Neural-network predictions for materials that may not exist (not simulated directly):

crystal & space group & method & interband imaginary permittivity ε″ at 0.5 eV \\
\hline
Yb$_4$P$_2$Te & R$\bar{3}$m, no. 166 & ML-r2SCAN+rVV10 & 25.4 \\
Sr$_6$MgGa$_2$ & Immm, no. 71 & ML-r²SCAN & 58 \\
Th$_7$Ta$_3$Ru$_{21}$C$_9$ & R3, no. 146 & ML-r²SCAN & 63 \\
IrZn$_4$ & C222$_1$, no. 20 & ML-r²SCAN & 55 \\